At the ML-r2SCAN+rVV10 shifted to the HSE06 gap level, Ca9Cd2Se5S6 (Immm) shows a predicted absorption onset energy minus bandgap of 0.442 eV.
At the ML-r2SCAN+rVV10 and r2SCAN level, Se3TeZn4 (R3m, No. 160) shows a largest longitudinal component of the piezoelectric stress tensor in any direction of 0.06 C/m².
At the ML-r2SCAN meta-GGA level, FeMnTa (P-6m2, No. 187) shows a minimum unscreened ħω_p over polarizations of 2.38 eV.
At the ML-r2SCAN+U+rVV10 shifted to the HSE06 gap level, F2MoO (Cmcm, No. 63) shows a direct optical absorption onset E_onset at 10 μm⁻¹ of 1.85 eV.
According to ML-r2SCAN meta-GGA, CaCu6Sn6 (P6/mmm) has a ρλ of 14.9 ×10⁻¹⁶ Ω m².
According to ML-r2SCAN meta-GGA, OSc3Zr (Cm, No. 8) has a ρλ of 41.7 ×10⁻¹⁶ Ω m².
According to ML-r2SCAN meta-GGA, Ag10Au5Hg2Mg2Pd5 (P-1, No. 2) has a bulk resistivity times mean free path along the axis where the product is largest of 15.1 ×10⁻¹⁶ Ω m².
At the ML-r2SCAN+rVV10 level, Al2K2SSe3 (C2, No. 5) shows an elastic stiffness C13 of 16 GPa.
At the ML-r2SCAN meta-GGA level, a neutral nickel vacancy in La4Ni2Pd (Cc, No. 9) (Ni-rich chemical potentials) shows a defect formation energy (no ionic relaxation) of 0.98 eV.
According to ML-r2SCAN meta-GGA, Be2O7Ta2 (P2/c, No. 13) has a predicted minimum direct band gap with spin-orbit coupling of 4.12 eV.
According to ML-r2SCAN meta-GGA, AsMgPSn (Cc, No. 9) has a largest longitudinal component of the piezoelectric stress tensor in any direction of 0.13 C/m².
According to ML-r2SCAN with HSE06 band edges, a substitutional gallium impurity at the zinc site in Cu2SSiTe3Zn (Cm, No. 8) (in the growth limit that most favours this defect) (remark: further charges may be stable) has a charge-state 0 formation energy (E_F at the VB maximum) of 1.12 eV.
At the ML-r2SCAN meta-GGA level, Ba2Hf3Rh (Cmmm, No. 65) shows an average imaginary part of the interband relative permittivity (800–2500 nm) of 27.9.
According to ML-r2SCAN meta-GGA, the Fe4Ge4Y3 (110) surface (Immm, No. 71) has an isotropic part of the surface stress tensor (positive for tension) of 0.89 N/m.
At the ML-r2SCAN+rVV10 level, a Ta (110)/IrO2 (110) stack (remark: this method failed a lab check) shows a work of adhesion W_ad (at most 2γ_metal) of 5.1 J m⁻².
At the ML-HSE06 hybrid DFT level, Bi2Sn2W3O12(SeO4) (P1) shows a predicted band gap in the presence of spin-orbit coupling of 2.72 eV.